Surrogate-model predictions for known or invented materials (not calculations):

When a solid solution of lanthanum in molybdenum at a temperature of 850 K is calculated with ML-r2SCAN, the ΔG_seg at grain boundaries is -2.13 eV.

When bilayer ThTiTe4 is calculated with ML-r²SCAN+rVV10 (remark: this method failed a lab check), the ideal work of separation is 0.304 J m-2.

When triclinic Ga2Cu13As2S2O14 in P-1, No. 2 is calculated with ML-r²SCAN+rVV10, the modulus of rigidity is 24.0 GPa.

We ran ML-r²SCAN with HSE06's shift on amorphous La0.5Ge0.25Al0.25O1.63 (remark: a learned potential made the glass; this method failed a lab check) and found that its predicted Tauc-plot optical bandgap is 5.42 eV.

We ran ML-HSE06 on the (121) facet of orthorhombic TiO2 in Pbca, No. 61 (from the bulk band edges) and found that its valence band maximum below the vacuum level is 8.41 eV.

We ran ML-r2SCAN on Ni2In3 on 3C-SiC(110) and found that its interfacial energy is 2.31 J m-2.

We ran ML-r²SCAN+U on orthorhombic ZnFePbSO5 in Imma, No. 74 and found that its modulus of rigidity is 37.6 GPa.

When the (210) facet of tetragonal Ti2O2Ga in P4/mbm, No. 127 is calculated with ML-r2SCAN, the work function φ is 3.62 eV.

When tetragonal La2Pd4GaP3 in P-4m2, No. 115 is calculated with ML-r2SCAN, the compression modulus is 127 GPa.

We ran ML-r²SCAN+rVV10 on Bi2OTe2 in Ibam and found that its predicted bandgap energy is 0.48 eV.

When a vacant As site (Va_As) in tetragonal MnGa2SiAs4 in I-42m, No. 121 is calculated with ML-DD-RSH-CAM (remark: further charges may be stable), the transition level ε(0/1-) measured from the VBM is 0.93 eV.

When monoclinic Sr2OBrCl in C2/m, No. 12 is calculated with ML-HSE06, the predicted bandgap energy is 4.73 eV.

We ran ML-r2SCAN on TbHg2 in P-3 and found that its compression modulus is 71 GPa.

We ran ML-r²SCAN+U on tetragonal Sr8YV3O16 in P4/m, No. 83 and found that its compression modulus is 125 GPa.

When amorphous Mo0.66B0.2Co0.14 is calculated with ML-r2SCAN (remark: a learned potential made the glass), the density (d) is 9.31 g/cm³.

We ran ML-HSE06 with spin-orbit coupling where it matters, over all directions on orthorhombic BaAg2SnS4 in I222, No. 23 and found that its effective mass of electrons is 0.29 mₑ.